Approximate values: calculated results with some random noise added.

The approximate HSE06 + spin-orbit coupling result for the conduction band offset ΔEc (positive if lower in In₀.₁₈₇₅Al₀.₈₁₂₅As₀.₁₂₅P₀.₈₇₅) of In0.1875Al0.8125As0.125P0.875/AlP0.6875Sb0.3125 on GaAs(001) is about 0.23 eV.
If you need the Eb (isolated defects minus complex) for neutral defects for Al-site Ca complexed with Al-site Ge in 2H-aluminium nitride, approximate HSE06 hybrid DFT gives about 4.87 eV.
Our approximate HSE06 + spin-orbit coupling estimate of the bulk-to-site segregation energy for Sn for Si in the film (site 10, with 5 Ti and 3 Si as neighbours) at a contact of amorphous Ti0.50Si0.50 on Si, wide sample 6 is about 0.22 eV.
With exchange and correlation described by approximate HSE06 hybrid DFT, the (0/2-) transition level below the conduction band for Hf-site Ba complexed with O-site S in monoclinic hafnium dioxide is 2.78 eV.
For O-site N complexed with a H interstitial defect in A-lanthanum(III) oxide, the metastable (-/2-) double acceptor level below the conduction band at the approximate HSE06 hybrid DFT level of theory is 1.99 eV.
The value we adopt for the approximate r2SCAN meta-GGA rigid work of separation of Os on amorphous ZrO2 (remark: a learned potential made the glass) is 2.9 J m⁻².
Modelling the Si₀.₅Ge₀.₅/amorphous Ti₀.₃₃(Si,Ge)0.67 interface (sample 3) with As in place of Si at site 1 of layer 1 (neighboring atoms: 1 Ge and 3 Si) with approximate HSE06 + spin-orbit coupling, one finds that the bulk-to-site segregation energy is -0.7 eV.
The approximate r2SCAN meta-GGA functional places the lowest calculated energy vs. the NN pair (charge -1, separation 3.56 Å) for B at a substitutional site complexed with Ge at a substitutional site in diamond (carbon) at -1.08 eV.
